Machine-learning estimates, not calculations

- P6/mmm LaZn5(0001) on Pm-3m LaSn3(110): ML-estimated r2SCAN+rVV10 work of separation per unit area 1.82 J m-2
- ZrAl3(001)/Nb3Te4(10-10) interface: ML-estimated r2SCAN+rVV10 work of separation per unit area 1.46 J m-2
- Cu3TaSe4(100)/Ca3Ti2O7(100) interface: ML-estimated r2SCAN+rVV10 work of separation per unit area 0.96 J m-2
- MnBi(10-10)/Ir3Ge7(110) interface: ML-estimated r2SCAN+rVV10 work of separation per unit area 1.86 J m-2
- ScSe(100)/body-centered cubic W(100) interface: ML-estimated r2SCAN+rVV10 work of separation per unit area 2.55 J m-2
- Pt3Sn(111) in contact with TiO2(101) (rutile structure): ML-estimated r2SCAN+rVV10 (remark: this method failed a lab check: a work of adhesion's change between two substrates) interface separation energy 0.91 J m-2
- Mo(110) in contact with BaSO4(100) (baryte type): ML-estimated r2SCAN+rVV10 (remark: this method failed a lab check: a work of adhesion's change between two substrates) interface separation energy 0.82 J m-2
- Mo2C(010)/Nb5Ge3(110) interface: ML-estimated r2SCAN+rVV10 work of separation per unit area 4.83 J m-2
- PdCoO2(01-15)/K2PtCl6(100) interface: ML-estimated r2SCAN+rVV10 (remark: this method failed a lab check: work of separation) work of separation per unit area 0.81 J m-2
- TaB(111)/monoclinic MoO2(10-1) interface: ML-estimated r2SCAN+rVV10 work of separation per unit area 2.93 J m-2
- Na(110)/YPd3(111) interface: ML-estimated r2SCAN+rVV10 work of separation per unit area 1.41 J m-2
- Pna21 BiInO3(010) on Imma Zn2SnO4(100) [spinel (110)]: ML-estimated r2SCAN+rVV10 work of separation per unit area 1.92 J m-2
- Nb5Te4(110)/Cu3VS4(100) interface: ML-estimated r2SCAN+rVV10 (remark: this method failed a lab check: work of separation) work of separation per unit area 0.8 J m-2
- Cu3Au(100)/Sr3P2O8(01-12) interface: ML-estimated r2SCAN+rVV10 (remark: this method failed a lab check: work of separation) work of separation per unit area 0.82 J m-2
- Ir(001) in contact with GeO2(101) (rutile structure): ML-estimated r2SCAN+rVV10 (remark: this method failed a lab check: a work of adhesion's change between two substrates) interface separation energy 2.07 J m-2
- Pm-3n V3Si(111) on P63mc GaN(0001)B: ML-estimated r2SCAN+rVV10 (remark: this method failed a lab check: work of separation) work of separation per unit area 5.22 J m-2
- CoSn(10-10)/MgTiO3(0001) interface: ML-estimated r2SCAN+rVV10 (remark: this method failed a lab check: work of separation) work of separation per unit area 1.13 J m-2
- Ba2Nb5O9(001)/Cu2CdSnTe4(001) interface: ML-estimated r2SCAN+rVV10 (remark: this method failed a lab check: work of separation) work of separation per unit area 0.98 J m-2
- TaN(10-10) [P-62m]/Pt2B(10-10) interface: ML-estimated r2SCAN+rVV10 work of separation per unit area 4.29 J m-2
- Ra(110)/LiGa(110) interface: ML-estimated r2SCAN+rVV10 work of separation per unit area 1.07 J m-2
- AuSn4(110)/TiSe(10-10) interface: ML-estimated r2SCAN+rVV10 work of separation per unit area 1.08 J m-2
- ScSe(100)/Y3TaO7(010) interface: ML-estimated r2SCAN+rVV10 (remark: this method failed a lab check: work of separation) work of separation per unit area 0.95 J m-2
- NbIr(110)/Cu2ZnSnSe4(100) interface: ML-estimated r2SCAN+rVV10 (remark: this method failed a lab check: work of separation) work of separation per unit area 2.87 J m-2
- P63/mmc ScTe(10-10) on Pmmn RuB2(100): ML-estimated r2SCAN+rVV10 work of separation per unit area 1.15 J m-2
- TiSi2(010) [Fddd]/CuAl2(110) interface: ML-estimated r2SCAN+rVV10 work of separation per unit area 2.68 J m-2
- I-4 Zr3Te(110) on Pnma Ni3B(010): ML-estimated r2SCAN+rVV10 work of separation per unit area 5.26 J m-2
- RhSi(100)/Na2PtO2(001) interface: ML-estimated r2SCAN+rVV10 (remark: this method failed a lab check: work of separation) work of separation per unit area 0.8 J m-2
- hexagonal La(0001)/PdSi(101) interface: ML-estimated r2SCAN+rVV10 work of separation per unit area 2.83 J m-2
- Zr2InN(0001)/K3AuO(110) interface: ML-estimated r2SCAN+rVV10 (remark: this method failed a lab check: work of separation) work of separation per unit area 0.52 J m-2
- Pt(001) in contact with Zr-terminated Zr2SnC(0001) (211 MAX type): ML-estimated r2SCAN+rVV10 (remark: this method has passed no lab check, and failed one on pairs that react) interface separation energy 6.18 J m-2
- TaAs(001)/Ta5N6(10-10) interface: ML-estimated r2SCAN+rVV10 work of separation per unit area 4.04 J m-2
- BaS3(001)/HfO2(001) [Pbca] interface: ML-estimated r2SCAN+rVV10 work of separation per unit area 0.74 J m-2